Rough figures, taken from calculations and perturbed at random.

As for Zr migration by the vacancy mechanism in Ti (P63/mmc, hcp, on Ti's site, paired with a vacancy of Ti), the single-vacancy formation energy with approximate r2SCAN comes out at 2.4 eV.
Density functional theory with approximate HSE06 puts the (0/-) CTL above the VBM for C on Si's site next to interstitial C in diamond cubic Si (Fd-3m) at about 1.0 eV.
With exchange and correlation described by approximate HSE06 + spin-orbit coupling, the electron injection barrier shift for the B-doped a-Ti0.50Si0.50/Si contact (sample 5, dopant on Si site 1 in plane 3, with 4 Si neighbors) is about 0.39 eV.
At the approximate PBE0 level, the (2+/+) CTL above the VBM for Al on Sc's site next to Mg on Sc's site in cubic Sc2O3 (Ia-3) (remark: the host may rearrange around Al_Sc–Mg_Sc(+1); the host may rearrange around Al_Sc–Mg_Sc(+2)) is about 0.51 eV.
The table lists the approximate r2SCAN energy to transfer the dopant from the GaP interior to the interface for an interstitial Br atom at the GaP-on-Si(001) interface (0.84×10¹⁴ cm⁻²) as about -0.3 eV.
With exchange and correlation described by approximate r2SCAN (VASP, relaxed, force limit: 0.02, k points: 6), the electron injection barrier shift for the Ga-for-Ge substitution at plane 5, site 3 (1 Ge + 3 Si coordination) in a-Ti0.33(Si,Ge)0.67-on-Si0.5Ge0.5 contact sample 4 is about 0.87 eV.
When a Ga_Ge-N_O pair in argutite (GeO2) is treated with approximate HSE06, the E_b (neutral defects, positive means attraction) is 0.07 eV.
Our approximate r2SCAN estimate of the lowest energy found at a separation of 4.79 Å relative to the nearest-neighbor pair (charge state +2) for a F_O-La_Sr pair in tetragonal SrTiO3 (remark: sensitive to the host's soft mode; the perfect host can distort, which the reference lacks) is -0.02 eV.
The entry for a N_S-v_S pair in tungstenite (WS2) (P6_3/mmc) records the approximate r2SCAN (+/0) CTL above the VBM as 0.21 eV.
The predicted 3D migration energy barrier E_m for Si diffusing interstitially in Al2O3 (R-3c, corundum, charge state +4) (remark: r2SCAN's barrier changed by +0.51 eV from the smaller supercell to the larger, so it may not be converged in the cell's size), using approximate r2SCAN, is about 3.2 eV.
The valence band step from Co3O4 to CoAl2O4 for a cubic CoAl2O4(100)/cubic Co3O4(100) stack, according to approximate r2SCAN+rVV10 with HSE06 band edges, is about -0.19 eV.
